Estimates from a network trained on simulations for real and hypothetical materials (not simulated directly)

ML-r2SCAN meta-GGA run on olivine Tm₂ZnS₄ finished: energy separation between the two highest valence bands = 0.01 eV
ML-r2SCAN meta-GGA run on Al₆PtMg₂ (P3̄m1) finished: C12 = 65 GPa
ML-r2SCAN meta-GGA run on LaYMoAu (F-43m) finished: ε_2 at 0.75 eV excluding the intraband (Drude) term = 53
ML-r2SCAN meta-GGA run on TeYIn₂ (Pmmm) finished: C44 = 27 GPa
ML-r2SCAN+rVV10 run on Sb3Te2 (I4/mmm) finished: volumetric mass density = 6.6 g/cm3
ML-HSE06 hybrid DFT run on ThHf2O6 (P21/c) finished: predicted minimum direct band gap = 6.1 eV
ML-r2SCAN meta-GGA run on Zn₂FeEr (P4/nmm) finished: volumetric mass density = 8.8 g/cm3
ML-r2SCAN meta-GGA run on HfAuAl2 (P4/mmm) finished: ε_2 at 1.25 eV excluding the intraband (Drude) term = 21
ML-HSE06 hybrid DFT run on Pb₃Rb₂Br₈ (C2/m) finished: predicted minimum direct band gap = 4.2 eV
ML-r2SCAN shifted to the HSE06 gap run on YIn3(BO3)4 (R32) finished: refractive index perpendicular to the c axis at 589 nm = 1.8
ML-r2SCAN with spin–orbit coupling run on La3NS3 (P21/c) finished: r2SCAN band gap with spin-orbit coupling = 2.1 eV
ML-r2SCAN with spin–orbit coupling run on C11H17Cl3O4 (P21) finished: α (VB spin splitting) = 0.062 eV Å
ML-r2SCAN meta-GGA run on Ni5InAl4 (P4/mmm) finished: minimum plasma frequency = 6.0 eV
ML-r2SCAN meta-GGA run on SnMgPm₄Ba₂ (Amm2) finished: mean imaginary part of the interband dielectric function from 800 to 2500 nm = 33
ML-r2SCAN+U run on CoNaICl₂ (P2₁/c), at 300 K finished: frequency at 50% cumulative lattice thermal conductivity = 28 cm-1
ML-r2SCAN meta-GGA run on Ta₂Au (I4/mmm) finished: spin-orbit-corrected formation energy per atom = -0.1 eV per atom
ML-r2SCAN meta-GGA run on LiSr₄Na₂B₃O₁₀ (P1̄) finished: c-axis electron effective mass = 0.5 m0
ML-r2SCAN meta-GGA run on CuMnSe2 (I-42d) finished: 633 nm reflectance = 9 %
ML-r2SCAN meta-GGA run on Ni₃AlSi₄ (P2₁/m), v_Al×, Al-rich finished: E_f (unrelaxed) = 2.3 eV
ML-r2SCAN+rVV10 run on La₂Ag₃YS₆ (C2/m) finished: spin-orbit-corrected formation energy per atom = -1.5 eV per atom
ML-r2SCAN+rVV10 run on C₈H₇Ca₂N₃S (P1̄) finished: energy of the next conduction band above the lowest one = 0.1 eV
ML-r2SCAN meta-GGA run on SrRaRuO4 (I4mm) finished: minimum plasma frequency = 0.1 eV
ML-r2SCAN meta-GGA run on Sn₁₂Ga₄Sr (Im3̄) finished: 633 nm reflectance = 75 %
ML-r2SCAN+rVV10 with HSE06 band edges run on InBiSe₃ (P2₁/m), Ag_In, in the growth that favours it most (remark: further charges may be stable) finished: energy of formation for net charge 0 with the electron chemical potential at the VBM = 1.1 eV
ML-r2SCAN with HSE06 band edges run on Sr on ZnO(000-1) (remark: this method failed a lab check) finished: p-type Schottky barrier = 2.5 eV
ML-r2SCAN+U shifted to the HSE06 gap run on TiMnSc₂O₆ (Pm) finished: absorption coefficient at 589 nm from direct transitions = 0 per μm
ML-r2SCAN+U and HSE06 run on NiMg₇O₈ (P4/nmm) finished: real part of the refractive index = 1.8
ML-r2SCAN+U shifted to the HSE06 gap run on SrLa2FeO6 (P-1) finished: predicted energy difference ΔE (absorption onset minus band gap) = 0.13 eV
ML-r2SCAN meta-GGA run on NiVGe₂ (Cmcm) finished: net magnetization = 0.00 Bohr magnetons per atom
ML-r2SCAN meta-GGA run on CoMgLa₂Sr (P4/mmm) finished: B/G = 1.8
ML-r2SCAN meta-GGA run on Ni₆CrZr (P4/mmm) finished: minimum plasma frequency = 2.3 eV
ML-r2SCAN+rVV10 run on BaSO₄(001) (baryte type) with a NiAl(110) overlayer (remark: this method failed a lab check) finished: interfacial work of adhesion (bounded above by 2γ of the metal) = 0.46 J/m2